1. PtIn [Pm$\bar{3}$m], interchange of one In atom and one Pt atom, charge: 0: ML-r2SCAN formation energy of a close antisite pair 1.46 eV
2. SrCa3Hg2O8 [P4mm]: ML-r²SCAN+U and HSE06 electronic dielectric constant 4.19
3. tetragonal Ca$_4$Bi$_2$O(001) deposited on cubic niobium nitride (100): ML-r²SCAN+rVV10 (remark: this method failed a lab check) ideal work of separation (W$_{sep}$) 0.91 J/m2
4. junction between Hg$_{0.375}$Zn$_{0.625}$S$_{0.625}$Se$_{0.375}$ and Al$_{0.3125}$Ga$_{0.6875}$As grown on GaSb(001): ML-HSE06 + SOC (remark: this method failed a lab check) VBM of the first layer relative to the second layer -0.64 eV
5. murdochite-type PbCu$_6$O$_8$: ML-r²SCAN+U bulk modulus 137 GPa
6. SmRh2Zn3 [P6/mmm], (10-13) surface: ML-r²SCAN+rVV10 surface energy σ 1.68 J/m2
7. a-Se$_{64}$Ge$_{20}$S$_{12}$Ga$_4$: an ML model of a learned potential specific mass 3.79 g/cm3
8. Ca$_3$Be$_3$Se$_4$S$_4$ [C2/c]: ML-r2SCAN shear modulus 27.4 GPa
9. junction between Al$_{0.75}$Ga$_{0.25}$P and Al$_{0.875}$Ga$_{0.125}$As$_{0.9375}$Sb$_{0.0625}$ grown on GaP(110): ML-HSE06 + SOC (remark: this method failed a lab check) VBM of the first layer relative to the second layer -0.87 eV
10. W$_2$Au$_3$P$_5$ [Pmn2$_1$], neutral vacant gold site, Au-rich: ML-r2SCAN E$_f$ 0.63 eV
11. a-Si$_{0.66}$Al$_{0.34}$O$_{1.26}$N$_{0.38}$: ML-r2SCAN (remark: a learned potential made the glass) static k value 6.23
12. orthorhombic Ag$_3$Sn(100)/rhombohedral KSmS$_2$(0001), fit 4: ML-r²SCAN+rVV10 with HSE06 band edges (remark: this method failed a lab check; 4f levels left out) Φ$_{Bn}$ 2.84 eV